Task: estimate the ML-r²SCAN+U shifted to the HSE06 gap result for KReCl5 (C2/c, no. 15).
Answer: Abbe number 11

Q: What does ML-r2SCAN meta-GGA give for LiGaSe2 (Pna2_1, no. 33) (at 300 K)?
A: The lattice thermal diffusivity is 5 mm²/s.